# Machine-learning estimates

Sr$_{3}$(BO$_{3}$)P in P6$_{3}$/mmc, $\mathrm{S_{P}}$ by ML-HSE06 (remark: further charges may be stable) => (+/0) charge transition level above the VBM 2.75 eV
CsY$_{2}$CuSe$_{4}$ in Cmcm, $\mathrm{Zr_{Y}}$ by ML-HSE06 (remark: further charges may be stable) => (+/0) charge transition level above the VBM 1.40 eV